Calculated results with some random noise added

## monoclinic HfO2, single Cu interstitial and the Mg_Hf substitutional defect side by side
approximate HSE06 results
energy lowering upon pairing, Mg_Hf(-2) + Cu_i(+1) → Mg_Hf–Cu_i(-1): 1.31 eV

## zircon, ZrSiO4, single P atom replacing Si paired with a vacancy on the Si sublattice at nearest-neighbour distance
approximate HSE06 results
remark: the host may rearrange around P_Si–v_Si(+3); P_Si–v_Si(+3) has rearranged away from the named sites; P_Si–v_Si can rearrange into a lower defect; a lower state of P_Si–v_Si(+3) may be missing; v_Si(0) can rearrange into a lower defect; the host may rearrange around v_Si(0); v_Si can rearrange into a lower defect
fixed-charge binding energy (q = +3): 1.7 eV

## c-In2O3, Mg_In-N_O complex
approximate HSE06 results
remark: the host may rearrange around Mg_In–N_O(+4); the host may rearrange around Mg_In(+1); N_O(+5) may not be converged
pair binding energy for a Fermi level at the host's own trapped hole's level: 1.89 eV

## 2H-AlN, Si-on-Al substitution directly beside one N atom in an interstitial position
approximate HSE06 results
energy gain upon Si_Al(+1) + N_i(0) → Si_Al–N_i(+1): 0.03 eV

## zinc-blende GaP (space group F-43m), nearest-neighbour pair of Cd occupying one Ga site and the P vacancy
approximate HSE06 results
remark: v_P can rearrange into a lower defect
binding energy (positive if they attract) (Cd_Ga(-1) + v_P(+1) → Cd_Ga–v_P(0)): 1.59 eV

## monoclinic ZrO2 (space group P21/c), germanium at a zirconium site beside a chlorine atom occupying an oxygen site
approximate HSE06 results
binding energy at E_F = the conduction band's bottom: 0.4 eV

## wurtzite GaN (space group P63mc), nearest-neighbor pair of an extra, interstitial fluorine atom and indium in place of one gallium atom
approximate HSE06 results
remark: In_Ga–F_i can rearrange into a lower defect; F_i can rearrange into a lower defect
charge-conserving binding energy for In_Ga(0) + F_i(-1) → In_Ga–F_i(-1): 0.02 eV

## 4H-SiC, F_i defect paired with a single P atom replacing Si at nearest-neighbour distance
approximate HSE06 results
complex binding energy for total charge 0: 0.29 eV